Surrogate-model predictions

* P4/nmm HfSiS(001) on Pm-3m RbCaF3(110): ML-estimated r2SCAN+rVV10 (remark: this method failed a lab check: work of separation) ideal work of separation 0.62 J/m^2
* bcc V (111)/cubic Laves phase HfMo2 (111): ML-estimated r2SCAN+rVV10 ideal work of separation 5.58 J/m^2
* orthorhombic Co2Si (001)/cubic Si (100): ML-estimated r2SCAN+rVV10 (remark: this method failed a lab check: work of separation) ideal work of separation 4.15 J/m^2
* orthorhombic FeAl6 (001)/monoclinic TaSe3 (001): ML-estimated r2SCAN+rVV10 ideal work of separation 1.31 J/m^2
* cubic AgCl (100)/monoclinic In2Ge2O7 (110): ML-estimated r2SCAN+rVV10 ideal work of separation 0.75 J/m^2
* hexagonal MgB2 (10-10)/orthorhombic Si2N2O (100): ML-estimated r2SCAN+rVV10 (remark: this method failed a lab check: work of separation) ideal work of separation 2.68 J/m^2
* L10 NbIr (110)/hexagonal NbSe2 (0001): ML-estimated r2SCAN+rVV10 ideal work of separation 2.34 J/m^2
* R-3m Bi2Te2Se(0001) on P-3m1 Tm2O2S(01-11): ML-estimated r2SCAN+rVV10 ideal work of separation 0.31 J/m^2
* fcc Co (111)/cubic HfB12 (111): ML-estimated r2SCAN+rVV10 ideal work of separation 5.59 J/m^2
* tetragonal MoSi2 (101)/cubic AlSb (110): ML-estimated r2SCAN+rVV10 (remark: this method failed a lab check: work of separation) ideal work of separation 1.53 J/m^2
* cubic V3Sb (111)/cubic LaPd3 (111): ML-estimated r2SCAN+rVV10 ideal work of separation 2.83 J/m^2
* Cr (110)/fluorite-structured CeO2 (110): ML-estimated r2SCAN+rVV10 (remark: this method failed a lab check: a work of adhesion's change between two substrates) ideal work of separation 2.74 J/m^2